To the reader: each result here is what a machine-learned model estimates the named functional would give, not a calculation or measurement. Some random noise has been added.

Density functional theory with estimated r2SCAN meta-GGA puts the interface segregation energy (lowest-energy interface site minus semiconductor bulk site) for C substituting for Ge at the interface between Au and Ge(111) (remark: an idealized interface) at about -0.20 eV.
For a system consisting of a substitutional Te atom at the plane of contact between Zr₂Si and Si(111) (remark: an idealized interface), the estimated r2SCAN meta-GGA interfacial segregation energy (energy at the preferred interface site, taking the semiconductor interior as zero) is about -1.8 eV.
The predicted best-site segregation energy for the P-on-Si substitution at an interface site in the Hf₅Si₃/SiGe(110) stack (remark: an idealized interface), using estimated r2SCAN meta-GGA, is about -1.7 eV.
The predicted bulk-to-interface segregation energy for the Al_i defect at the interface of Au₂Ga on Si(110) (remark: an idealized interface), using estimated r2SCAN meta-GGA, is -3.1 eV.
When the Hf interstitial at an interface site in the Hf₅Si₃/Ge(001) stack (remark: an idealized interface) is treated with estimated r2SCAN meta-GGA, the solute segregation energy (energy with the dopant at its preferred interface site less that with it in the semiconductor) is about -3.07 eV.
We consider the La₃In/Si(001) heterointerface hosting Sb occupying one Si site (remark: an idealized interface), for which the estimated r2SCAN meta-GGA solute segregation energy (energy with the dopant at its preferred interface site less that with it in the semiconductor) is -1.0 eV.
We consider an interstitial Fe atom at an interface site in the VRh/Si(001) stack (remark: an idealized interface), for which the estimated r2SCAN meta-GGA best-site segregation energy (interface minus semiconductor interior) is -2.4 eV.
In estimated r2SCAN meta-GGA, the interface segregation energy associated with the B_i defect placed at the Lu₅Si₃-on-Ge(001) interface (remark: an idealized interface) is about -3.0 eV.
This section concerns the Hf_i defect at an interface site in the YCu₂ (relaxed from COD 2310298)/SiGe(001) stack (remark: an idealized interface), whose dopant segregation energy (positive if the dopant prefers the semiconductor interior to every interface site) in estimated r2SCAN meta-GGA is about -2.9 eV.
The estimated r2SCAN meta-GGA data give the dopant segregation energy (positive if the dopant prefers the semiconductor interior to every interface site) for the C-on-Si substitution sitting between the Pd₂As film and the Si(001) surface (remark: an idealized interface) as -0.4 eV.
We consider a single Ti interstitial sitting between the PtSn (relaxed from COD 1539840) film and the Si(110) surface (remark: an idealized interface), for which the estimated r2SCAN meta-GGA segregation energy (final minus initial energy as the dopant leaves the semiconductor interior for the best interface site) is about -2.0 eV.
For a single Fe interstitial at the a-Nb₂O₅/Si(001) interface (remark: an idealized interface; a learned potential made the glass), we find the estimated r2SCAN meta-GGA segregation energy per atom (most stable interface position minus a position inside the semiconductor) to be about -0.60 eV.
The estimated r2SCAN meta-GGA data give the interfacial segregation energy for Au₅Sn (relaxed from COD 1510571) on SiGe(110) with Zn on a host lattice site at the interface (remark: an idealized interface) as -0.60 eV.
Property: segregation energy per atom (most stable interface position minus a position inside the semiconductor); system: the Zr interstitial in the interfacial region of HfRh₃/Si(111) (remark: an idealized interface); estimated r2SCAN meta-GGA value: -3.1 eV.
With estimated r2SCAN meta-GGA, the interface segregation energy (lowest-energy interface site minus semiconductor bulk site) for Fe at an interstitial site at the junction of LaSe (relaxed from COD 1539378) and Si(111) (remark: an idealized interface) is about -1.4 eV.
